Properties predicted by machine learning for real and hypothetical materials:

At the ML-r2SCAN+rVV10 level, monolayer GaTe supported on CoSi2(111) shows an unrelaxed separation energy per unit area of 0.3 J/m^2. At the ML-DFT-r2SCAN level, a (100)-oriented Ca3Ga2Si4O14 surface (C2) (from the bulk band edges) shows a valence band maximum below the vacuum level of 7.7 eV. At the ML-DFT-HSE06 level, a substitutional Zr impurity at the Y site in YCuTeS (P21/c) (remark: further charges may be stable) shows a charge-state transition level (1+/0) referenced to the VBM of 0.9 eV. At the ML-r2SCAN with HSE06 band edges level, a H interstitial defect in Ba3ZnNb2O9 (barium zinc niobate) (P-3m1) (remark: further charges may be stable) shows a charge-state transition level (1+/0) referenced to the VBM of 4.0 eV.